Machine-learning estimates, not calculations

Crystal; Theory; Remark; Result
hexagonal Cr2AlC(0001) on a rhombohedral InF3(0001) substrate; ML-predicted r²SCAN+rVV10; this method failed a lab check: work of separation; interface separation energy 2.54 J m⁻²
L12 Ni3Si(100) on a rhombohedral ZnCO3(10-14) substrate; ML-predicted r²SCAN+rVV10; this method failed a lab check: work of separation; interface separation energy 0.93 J m⁻²
orthorhombic Ca2Ge(100) on an orthorhombic BaCl2(100) substrate; ML-predicted r²SCAN+rVV10; -; interface separation energy 0.62 J m⁻²
Ir(111)/N-terminated Ti3AlN(001); ML-predicted r²SCAN+rVV10; this method has passed no lab check, and failed one on pairs that react; work of interfacial separation per unit area 4.63 J m⁻²
Zr(0001) on B-ended YB2(0001) (aluminium diboride structure); ML-predicted r²SCAN+rVV10; this method has passed no lab check, and failed one on pairs that react; work of interfacial separation per unit area 7.59 J m⁻²
Pm-3m YAg(111) on Pmmn CuTe(001); ML-predicted r²SCAN+rVV10; -; interface separation energy 1.53 J m⁻²
hexagonal NbB2(10-11) on an orthorhombic FeAl6(100) substrate; ML-predicted r²SCAN+rVV10; -; interface separation energy 2.44 J m⁻²
P-3m1 Ag2F(01-11) on Pnma Ca2Ge(001); ML-predicted r²SCAN+rVV10; this method failed a lab check: work of separation; interface separation energy 2.53 J m⁻²
tetragonal Ti5Te4(110) on a zircon-type CaCrO4(101) substrate; ML-predicted r²SCAN+rVV10; this method failed a lab check: work of separation; interface separation energy 0.87 J m⁻²
F-43m NiMnSb(100) on P-3m1 CaZn2As2(0001); ML-predicted r²SCAN+rVV10; this method failed a lab check: work of separation; interface separation energy 1.81 J m⁻²
Fm-3m TaC(100) on C2/m Ni3Sn4(20-1); ML-predicted r²SCAN+rVV10; -; interface separation energy 1.72 J m⁻²
F-43m GaAs(110) on I4/mmm Sr2ZnN2(001); ML-predicted r²SCAN+rVV10; -; interface separation energy 0.55 J m⁻²
orthorhombic YF3(010) on a rock-salt LiI(100) substrate; ML-predicted r²SCAN+rVV10; -; interface separation energy 0.38 J m⁻²
Pb(111) on TiO2(101) (anatase structure); ML-predicted r²SCAN+rVV10; this method failed a lab check: a work of adhesion's change between two substrates; work of interfacial separation per unit area 0.43 J m⁻²
orthorhombic Fe3Al2Si4(001) on a tetragonal MoSi2(101) substrate; ML-predicted r²SCAN+rVV10; -; interface separation energy 3.67 J m⁻²
Y(0001)/baddeleyite-type HfO2(−111); ML-predicted r²SCAN+rVV10; this method failed a lab check: a work of adhesion's change between two substrates; work of interfacial separation per unit area 1.95 J m⁻²